| crystal | space group | theory | static dielectric constant ε$_{0}$ |
|---|---|---|---|
| triclinic Ca$_{16}$Al$_{3}$Ga$_{3}$Fe$_{10}$O$_{40}$ | No. 1 | ML-r²SCAN+U and HSE06 | 17.6 |